ML estimates (not simulated directly):

CeV₄O₁₂ (space group #60)
functional: ML-DD-r²SCANH with spin-orbit coupling
excess of the least direct gap over the band gap by DD-r2SCANH: 0.018 eV